Surrogate-model predictions

* film of orthorhombic NiGe(101) on rhombohedral GeTe(112̄0): surrogate r2SCAN+rVV10 (remark: this method failed a lab check: work of separation) interface separation energy 1.43 J/m2